Rough figures, taken from calculations and perturbed at random

formula, symmetry, case, method, remark, result
zinc-blende CdTe, F-43m, In on Cd's site next to a vacancy of Cd, approximate DFT-HSE06, -, (+/−) defect level above the top of the valence band 0.2 eV
hafnon (hafnium silicate), -, complex of fluorine substituting for oxygen and fluorine substituting for oxygen (F_{O}–F_{O}), approximate DFT-HSE06, the host may rearrange around F_O–F_O(-2); some electrons of F_O–F_O(-4) may be the host's own, (2−/4−) defect level above the top of the valence band 7.1 eV
2H-molybdenum disulfide, P63/mmc, complex of phosphorus substituting for sulfur and a sulfur-site vacancy (P_{S}–V_{S}), approximate DFT-HSE06, P_S–v_S(-2) has its parts in two layers, binding energy of the complex for P_{S}′ + V_{S}′ -> (P_{S}–V_{S})′′ (positive if bound) -0.09 eV
lanthanum aluminate, R-3c, "diffusion of interstitial molybdenum, rhombohedral, q=+2, unpaired electrons: 4", approximate DFT-r2SCAN, "If the spin changes on the way, to 2 unpaired electrons, the barrier in r2SCAN could be as low as 0.89 eV; If the spin changes on the way, to 2 unpaired electrons, the barrier in HSE06 could be as low as 0.89 eV; If the spin changes on the way, to 0 unpaired electrons, the barrier in r2SCAN in the smaller cell could be as low as 1.03 eV; In r2SCAN, in the smaller cell, this record's own spin lies at only 1.24 eV at the highest saddle of the path with 0 unpaired electrons", migration barrier for 3D percolation 2.16 eV
beta-silicon nitride, P63/m, complex of boron substituting for silicon and magnesium substituting for silicon (B_{Si}–Mg_{Si}), approximate DFT-HSE06, -, binding energy of the complex for neutral pair from neutral constituents (positive if bound) 0.97 eV
cubic diamond (carbon), -, complex of a substitutional boron dopant and a substitutional beryllium dopant (B_{C}–Be_{C}), approximate DFT-HSE06, -, binding energy of the complex for B_{C}′ + Be_{C}′ -> (B_{C}–Be_{C})′′ (positive if bound) -1.17 eV
monoclinic hafnium oxide, -, complex of aluminum substituting for hafnium and magnesium substituting for hafnium (Al_{Hf}–Mg_{Hf}), approximate DFT-HSE06, -, binding energy of the complex for Al_{Hf}′ + Mg_{Hf}′′ -> (Al_{Hf}–Mg_{Hf})′′′ (positive if bound) -0.25 eV
BN, P63/mmc, "H migration by the interstitial mechanism, hexagonal, charge -1", approximate DFT-r2SCAN, -, energy barrier for migration within the (0 0 1) plane 0.84 eV
c-silicon, -, complex of a substitutional arsenic dopant and a carbon interstitial defect (As_{Si}–C_{i}), approximate DFT-HSE06, -, (+/0) defect level above the top of the valence band 0.76 eV
4H-silicon carbide, -, complex of magnesium substituting for silicon and a silicon-on-carbon antisite defect (Mg_{Si}–Si_{C}), approximate DFT-HSE06, -, (0/−) defect level below the bottom of the conduction band 1.61 eV
zinc-blende gallium arsenide, F-43m, complex of magnesium substituting for gallium and tellurium substituting for arsenic (Mg_{Ga}–Te_{As}), approximate DFT-HSE06, -, binding energy of the complex for Mg_{Ga}′ + Te_{As}^{•} -> (Mg_{Ga}–Te_{As})^{×} (positive if bound) 0.44 eV
2H-aluminum nitride, -, complex of beryllium substituting for aluminum and lithium substituting for aluminum (Be_{Al}–Li_{Al}), approximate DFT-HSE06, -, binding energy of the complex for Be_{Al}′ + Li_{Al}^{×} -> (Be_{Al}–Li_{Al})′ (positive if bound) 0.22 eV
diamond-cubic germanium, -, complex of a substitutional bismuth dopant and a substitutional bismuth dopant (Bi_{Ge}–Bi_{Ge}), approximate DFT-HSE06, -, binding energy of the complex for EF at the CBM (positive if bound) 0.27 eV
hexagonal lanthanum oxide, -, complex of nitrogen substituting for oxygen and silicon substituting for lanthanum (N_{O}–Si_{La}), approximate DFT-HSE06, -, (0/2−) defect level above the top of the valence band 4.51 eV
titanium, P63/mmc, "diffusion of interstitial boron, hcp", approximate DFT-r2SCAN, -, energy barrier for migration within the (0 0 1) plane 1.88 eV
SiO2, P3221, "S migration by the interstitial mechanism, α-quartz, charge 0", approximate DFT-r2SCAN, -, migration energy barrier along the [0 0 1] direction 1.1 eV